# Output of a DFT surrogate for real and hypothetical materials

1. CuGePS (R3m), N on S's site: ML-r2SCAN with HSE06 band edges (remark: further charges may be stable) transition level above valence band (0/-1) 0.05 eV
2. Ba2Au3InBi4 (001) (P-4m2): ML-r2SCAN+rVV10 work function 3.92 eV
3. yttrium metaborate (01-1) (P-1): ML-r2SCAN+rVV10 surface energy 0.65 J/m²
4. NaSbO3/NaTaO3 on PrScO3(001): an ML model of a dielectric-dependent hybrid + SOC (remark: this method failed a lab check) hole barrier from the first layer into the second -0.34 eV